Formula & Symmetry & System & Method & Remark & Result \\
\hline
beta-W & - & dilute Rh impurity & ML-DFT-r2SCAN & - & dissolution energy from the elemental solute 0.0 eV \\
In2AsSe & P4/mmm & (001) surface & ML-DFT-PBEsol & - & specific surface energy 0.4 J/m^2 \\
Sc2NiPtBi2 & P-1 & Pt vacancy, in the growth that favours it most & ML-r2SCAN with HSE06 band edges & further charges may be stable & defect formation energy at mid-gap 0.7 eV \\
hexagonal BN(0001) grown on rhombohedral RbDyS$_2$(10-11) & - & - & ML-r2SCAN+rVV10 with HSE06 band edges & 4f levels left out & valence band discontinuity ΔE$_v$ (positive if higher in BN) -1.3 eV \\